Machine-learning estimates, not calculations

We ran ML-predicted HSE06 on the complex formed by an indium antisite on the zinc site and a substitutional tin impurity at the zinc site in monoclinic indium gallium zinc oxide (InGaZnO4) (P2/m) (an ordered alloy) (remark: shallow levels aren't counted) and found that its (+1/+2) CTL above the VBM is 2.73 eV. We ran estimated HSE06 on the complex formed by a substitutional silver impurity and a substitutional gold impurity in Si and found that its binding energy (Ag_{Si}^0 + Au_{Si}^+1 → (Ag_{Si}–Au_{Si})^+1, > 0 is attractive) is 1.63 eV.